Estimates, from a fitted model

For each compound: ML-estimated zero-frequency dielectric constant; ML-estimated band gap [electron-volts]
TaGeFeO6 | 21 2.53
sodium lanthanum oxide (NaLaO2) | 19 5.24
La0.88In0.12N | 56 1.58
TiCdBr6 | 11 2.09
LiMnF3 | 9 7.22
Fe0.1Mn0.9ZnMo3O8 | 14 1.34
Re3P7 | 24 0.61
CsCl0.6F0.4 | 6.9 7.89
Se3GaP2 | 10 1.87
PbTi0.3Sn0.7O3 | 330 3.38
K6In2PdO8 | 10 1.84
Ba2Ho0.95Gd0.05NbCe0.018O6.04 | 40 3.89
Ba2Dy2Nb3GaO14 | 30 3.82
KRb2BiBr2O4 | 8 3.13
CaCo0.92Al0.16Ge0.2Si1.72O6 | 9 3.82
Rb3AlO3 | 9 4.26